Estimates from a network trained on simulations for possibly hypothetical materials

compound; symmetry; case; theory; result
Sn2Rh3Mg2; R3m; -; ML-r2SCAN; reflectance (550 nm) 55.6 %
Ag4In3Se2S5; Cmmm; neutral vacancy on the S sublattice, at the S-rich extreme; ML-r2SCAN; change of net moment 0.00 μB